# ML estimates for materials that may not exist

When orthorhombic Sr$_{2}$CaTiGe$_{2}$ (Ibam, no. 72) is calculated with ML-r²SCAN, the plasma frequency is 1.00 eV.
We ran ML-r²SCAN with HSE06 band edges on Mg on Cu's site in LuTiCu3Se3S2 (C2/m) (remark: further charges may be stable) and found that its trap level E$_{t}$ − E$_{v}$ (+/0) is 0.76 eV.
We ran ML-r²SCAN with HSE06's shift on amorphous Ti62Al38 oxide (remark: a learned potential made the glass; this method failed a lab check) and found that its predicted Tauc bandgap E$_{g}$ is 4.12 eV.
When tetragonal TiTa$_{4}$W$_{5}$ (P4/mmm, no. 123) is calculated with ML-r²SCAN, the predicted bandgap energy is 0.00 eV.